Calculated results with some random noise added

Crystal	Space group	Case	Method	Remark	Result
wurtzite gallium(III) nitride	P6_3mc, no. 186	Ga vacancy complexed with a Zn atom occupying a Ga lattice site	approximate HSE06 hybrid DFT	Zn_Ga–v_Ga(-4) may not be converged; Zn_Ga–v_Ga can rearrange into a lower defect	binding energy (positive if they attract) (Zn_Ga(-1) + v_Ga(-3) → Zn_Ga–v_Ga(-4)) -1.57 eV
ferroelectric orthorhombic hafnia	-	interstitial H atom complexed with a Ta atom occupying a Hf lattice site	approximate HSE06 hybrid DFT	-	binding energy (positive if they attract) (Ta_Hf(-1) + H_i(-1) → Ta_Hf–H_i(-2)) 0.4 eV
4H-SiC	P63mc	B on C's site next to Si on C's site	approximate HSE06 hybrid DFT	-	binding energy (positive if they attract) (Fermi level at mid-gap) -0.11 eV